* orthorhombic Pt$_{2}$Ge$_{3}$ (100) deposited on cubic SrZrO$_{3}$ (110): ML-r²SCAN+rVV10 (remark: this method failed a lab check) W$_{sep}$ 1.38 J m⁻²
* rhombohedral Na$_{4}$Pa$_{3}$UN$_{8}$ (sodium protactinium uranium nitride) in R-3m, No. 166, carriers: holes: ML-HSE06 with spin-orbit coupling where it matters, averaged at 300 K, over all directions average hole effective mass (HSE06) 17.8 mₑ
* NbRh3 on 4H-SiC(000-1): ML-r²SCAN interface energy 0.79 J m⁻²
* Na on 4H-SiC(000-1): ML-r²SCAN with HSE06 band edges (remark: this method failed a lab check) n-type Schottky barrier 3.00 eV
* largely disordered HfPb on amorphous Al2O3: ML-r²SCAN (remark: a learned potential made the glass; this method failed a lab check) effective workfunction Φ$_{eff}$ 3.76 eV
* ScSbS3 in R-3m, (02-21) surface: ML-r²SCAN+rVV10 E$_{vac}$ − E$_{VBM}$ 5.62 eV
* amorphous Si$_{74}$Al$_{26}$ (1.981 g/cm3): ML-r²SCAN+rVV10 (remark: a learned potential made the glass) Young's modulus of elasticity 92 GPa
* orthorhombic PrScS$_{3}$ (praseodymium scandium sulfide) in Pnma, No. 62: ML-r²SCAN high-frequency dielectric constant ε$_{∞}$ (r2SCAN) 7.25
* R-3 MgTiO3(0001) on P-4m2 InGaAs2(100) [zincblende (110)]: ML-r²SCAN+rVV10 with HSE06 band edges band offset VBM(MgTiO$_{3}$) − VBM(InGaAs$_{2}$) -2.90 eV
* amorphous In74Sn21Al5 oxide: ML-r²SCAN+rVV10 (remark: a learned potential made the glass) Young's modulus of elasticity 113 GPa
* rhombohedral TaIr$_{12}$Sn$_{3}$B$_{2}$ (tantalum iridium tin boride) in R3m, No. 160: ML-r²SCAN predicted band gap 0.00 eV
* amorphous S$_{39}$Ge$_{31}$Sb$_{30}$: ML-r²SCAN+rVV10 (remark: a learned potential made the glass) dens. 4.44 g/cm3